ML-r2SCAN+rVV10 on a learned potential's paths gives V_F migration in Sr5SbAs2F (I4/mcm) (ion charge: -1, path: the easiest) an E_mig of 2.28 eV.

ML-r2SCAN+rVV10 on a learned potential's paths predicts that S interstitial migration in Zr2NbS6 (C2/m) (path: the easiest) has an E_mig of 0.62 eV.

ML-r2SCAN on a learned potential's paths gives Al migration by the vacancy mechanism in SrAl2O4 (P21/c) (charge: 3, path: the easiest) an E_mig of 1.85 eV.

ML-r2SCAN on a learned potential's paths gives V_Se migration in calcium selenate (I41/amd) (ion charge: 3, path: the easiest) an E_mig of 1.50 eV.

ML-r2SCAN on a learned potential's paths gives V_Si migration in Ti2NiSi2 (Immm) (path: the easiest) an E_mig of 1.05 eV.

ML-HSE06 on a learned potential's paths predicts that Y interstitial migration in yttrium sesquisulfide (Fddd) (ion charge: 3, path: the easiest) has an E_mig of 2.19 eV.

ML-r2SCAN on a learned potential's paths gives V_S migration in Ca3YbS4 (Pmmm) (path: the easiest) an E_mig of 2.32 eV.

ML-r2SCAN on a learned potential's paths predicts that V_B migration in Zr3Co5B2 (P4/mbm) (path: the easiest) has an E_mig of 2.67 eV.

ML-r2SCAN on a learned potential's paths gives V_Ga migration in ordered Ga0.875In0.125N (Cm) (ion charge: 3, path: the easiest) an E_mig of 2.07 eV.

ML-r2SCAN on a learned potential's paths predicts that Co migration by the vacancy mechanism in CoOs (Fmmm) (path: the easiest) has an E_mig of 1.64 eV.

ML-r2SCAN on a learned potential's paths predicts that O interstitial migration in Mg3SnO (Pm-3m) (ion charge: -2, path: the easiest) has an E_mig of 0.81 eV.

ML-r2SCAN+rVV10 on a learned potential's paths predicts that Yb migration by the vacancy mechanism in Sr2YbSbO6 (P21/c) (charge: 3, path: the easiest) has an E_mig of 2.56 eV.

ML-HSE06 on a learned potential's paths gives S migration by the interstitial mechanism in BaMnZn3S6 (R3m) (path: the easiest) an E_mig of 0.62 eV.

ML-r2SCAN on a learned potential's paths predicts that Cl migration by the interstitial mechanism in La3Ti2O8Cl (C2/c) (charge: -1, path: the easiest) has an E_mig of 0.41 eV.

ML-r2SCAN+rVV10 on a learned potential's paths predicts that V_Cd migration in CdGa2SnSb4 (I-42m) (ion charge: 2, path: the easiest) has an E_mig of 1.63 eV.

ML-r2SCAN+U on a learned potential's paths predicts that V_O migration in Cu4Mn3O10 (Cmce) (ion charge: -2, path: the easiest) has an E_mig of 0.95 eV.